# Learned estimates of DFT results for real and hypothetical materials (not simulated directly)

Within ML-r²SCAN+rVV10 with HSE06 band edges, a film of fcc Rh(100) on antifluorite Na2O(110) (remark: this method failed a lab check) is found to have a φ_Bn of 0.76 eV.
Within ML-r²SCAN, a neutral O vacancy in YTa7O19 [P-6c2] (O-rich) is found to have an E_form of 4.85 eV.
Within ML-r²SCAN+rVV10, Cu6WSiS8 [P63mc] is found to have a bulk modulus B_0 of 67 GPa.
The (100) surface plane of WHfCu6S8 [No. 115] was studied in ML-r²SCAN, where its surface formation energy equals 0.52 J m-2.